Estimates, from a fitted model

ML-estimated total thermal conductivity [W m⁻¹ K⁻¹]:
Ti0.997Nb0.01Se2 (P-3m1) = 3.8
AlFe1.5VCo0.5 = 16
Cd0.9Mg0.1Te = 2.1
Al2GaRh3 (P63/mmc) = 65
BaCaMgPAs = 1.4
Ca3Eu6Co2Si7 = 2.2
CsSnBiS4 = 0.57
Rb2Zn3S4 = 1.4
SrAs = 2.1
CdPt2C2O6 = 3.8
K0.1Na0.9CoTiS4 = 1.4
K2TeIrO6 (R3) = 3.0
CrGeSe3 = 2.8
AgInSO (P4/nmm) = 1.5
Te0.96S0.04NiSn = 15
NbCoSi = 11
SrIn5HO9 = 3.0
Mg3Si2Se6 = 3.3
CaNa4P2 = 2.4
KAgS (Pnma) = 0.9
V2Ni12As7 = 2.0
La3NbBiSb3O16 = 1.7
Ca4DyB3S10 = 1.3
Hg0.21Cd0.79Te = 1.3
Ag2YScF8 = 1.1
Nb3In0.1348Sn0.4042Te4 = 1.3
KPS2 = 1.8
Cd0.7Ba0.3F2 = 1.6
K9SmSe6 = 1.1
Cd1.92Mg0.08SnO4 = 4.2
Sm3NbTe3O13 = 1.1
NiGeO = 12